Surrogate-model predictions

wurtzite AlN, single Cl interstitial next to Re occupying one Al site by ML-predicted HSE06 (remark: shallow levels aren't counted) → ε(+1/0) above the valence band maximum 2.98 eV
monoclinic HfO2, extra N atom between lattice sites paired with Re at a site normally held by Hf at nearest-neighbour distance by ML-estimated HSE06 (remark: shallow levels aren't counted) → 0/-1 thermodynamic level (from VBM) 3.45 eV
Hf0.5Zr0.5O2 in hafnia's polar orthorhombic form, with Hf and Zr in alternate (001) planes, Sr replacing a Hf atom next to a vacant Zr site by ML-predicted HSE06 (remark: shallow levels aren't counted) → -4/-6 charge-state transition energy above the VBM 2.51 eV
zinc-blende GaAs, Mn_Ga substitution paired with O replacing an As atom by estimated HSE06 (remark: shallow levels aren't counted) → transition level above valence band (+1/0) 0.06 eV
hexagonal gallium nitride, missing Ga atom next to vanadium at an interstitial site by surrogate hybrid DFT (HSE06) (remark: shallow levels aren't counted) → transition level above valence band (+1/0) 1.46 eV
rutile GeO2, S occupying one O site next to substitutional Cd on the Ge site by ML-HSE06 (remark: shallow levels aren't counted) → +4/+2 ionization level above the VBM 0.92 eV
InGaZnO4 in P2/m, 1NN complex of one Hf atom in place of a host In atom with the Fe_i defect, an ordered alloy by estimated HSE06 (remark: shallow levels aren't counted) → transition level above valence band (+4/+3) 0.37 eV
4H-SiC, C interstitial beside Pt substituting for C by ML-predicted HSE06 (remark: shallow levels aren't counted) → transition level above valence band (0/-1) 2.39 eV
zircon-type hafnium silicate, sodium-for-silicon substitution adjacent to vanadium in an interstitial position by ML-estimated HSE06 (remark: shallow levels aren't counted) → transition level above valence band (-2/-3) 6.34 eV
tetragonal SrTiO3, Al on Ti's site next to B on Ti's site by ML-estimated HSE06 (remark: shallow levels aren't counted) → thermodynamic +1/0 level above the valence band 0.53 eV
diamond cubic Si, substitutional Ga on the Si site directly beside Al at a site normally held by Si by estimated HSE06 (remark: shallow levels aren't counted) → energy of the 0/-1 transition above the valence band top 0.41 eV
anatase TiO2 in I41/amd, nickel substituting for titanium next to tellurium in place of one oxygen atom by surrogate HSE06 (remark: shallow levels aren't counted) → (+4/+2) level measured from the valence band maximum 1.67 eV